Approximate values from a learned model for materials that may not exist (not calculations).

| crystal | space group | case | functional | remark | result |
|---|---|---|---|---|---|
| amorphous antimony-selenium-sulfur (10 at.% Sb, 64 at.% Se and 26 at.% S) | - | - | ML-r²SCAN+rVV10 | a learned potential made the glass | Young's modulus 12.3 GPa |
| SrZrO3 | P21/c | K on Sr's site, in the growth that favours it most | ML-r²SCAN with HSE06 band edges | further charges may be stable | formation energy with Fermi level in mid gap -0.25 eV |
| CdAl4As4O | R3m | As on O's site | ML-hybrid DFT (HSE06) | further charges may be stable | transition level above valence band (0/-1) 0.80 eV |
| LiTaMoO$_6$ | R3 | - | ML-r²SCANh | - | electronic permittivity 4.83 |
| trigonal CaI$_2$ (0001) deposited on trigonal Si$_3$N$_4$ (10$\bar{1}$0) | - | - | ML-r²SCAN+rVV10 with HSE06 band edges | - | valence offset (film less substrate) -0.78 eV |
| Sc$_7$InNi$_2$As$_2$ | P4/mcc | - | ML-DFT (r2SCAN) | - | shear modulus 47.2 GPa |
| HfTaO$_3$N(010) slab | P2$_1$/c | from the bulk band edges | ML-DFT (r2SCAN) | - | ionization energy 7.30 eV |
| BeMo$_3$Se$_4$ | P1 | interstitial Mo, in the growth regime where the defect forms most readily | ML-r²SCAN with HSE06 band edges | further charges may be stable | formation energy with Fermi level in mid gap 2.96 eV |
| Ag$_5$(BF$_4$)F$_4$ | I$\bar{4}$ | - | ML-DFT (r2SCAN) | - | hole mass 7.9 m_e |
| Cs$_2$HgPo | Fm$\bar{3}$m | at 300 kelvin | ML-DFT (r2SCAN) | - | isotopically pure lattice thermal conductivity 0.41 W/(m K) |
| BaMgNi2O6 | R-3 | - | ML-DFT (r2SCAN) | - | static dielectric constant 12.0 |
| ordered In$_{0.875}$Ga$_{0.125}$P | F$\bar{4}$3m | interstitial Se atom | an ML model of the study of a defect (r²SCAN+rVV10, against HSE06's band edges) | further charges may be stable | defect's formation energy in mid-gap, under the growth that favours it 2.39 eV |